Estimates, from a fitted model

Columns: ML-estimated linear thermal expansion coefficient [×10⁻⁶ K⁻¹]; ML-estimated mean atomic volume [Å³]; ML-estimated energy of formation [eV/atom]; ML-estimated melting temperature T_m [K]
Ca0.99Fe0.01O 12.8 13.8 -3.27 2844
Ni3Ga2S6 11.6 17.4 -0.70 1333
AlZn3 23.3 15.4 -0.06 720
P0.8Sb0.2 8.7 21 -0.04 930
Zn2ScHSe4 10.0 23 -0.97 1141
MgZn1.9Cd0.1Te3 (No. 9) 7.1 30 -0.74 1309
Zn2.73In0.126Al0.054N2 11.7 11.9 -0.18 1561
Zn3Ti3La2Rb2F26 12.6 14.2 -3.44 892
CaTi3.86Fe0.14Cu3O12 9.4 10.1 -2.57 1797
Rb5CuS8 30.0 30 -0.93 754
PrAsS3 14.6 23 -1.32 1173
RhPtFeCr 11.5 13.6 -0.21 1761
ZrBa3Ge2O5 11.7 19.3 -2.70 1762
Pt0.97Ir0.03 (No. 225) 8.9 15.1 0.04 1956
Zr0.31Sc0.69Al3 14.7 17.5 -0.49 1666
Nb4Cu3Ag3Se5 11.8 17.5 -0.51 1372
Ru3Bi4O12 8.1 12.6 -1.25 1438
Ba2Sb3Zn2 16.4 31 -0.77 1302
LaC1.2Al0.8 8.8 17.9 -0.50 1941
S3Si 19.4 24 -0.63 667
Fe4Ho6O15 9.0 12.2 -3.03 2077
GaSi 10.3 19.1 -0.01 711
ReCeP4 9.1 17.7 -0.80 1785
ZnTe0.95Ru0.05 8.1 28 -0.57 1433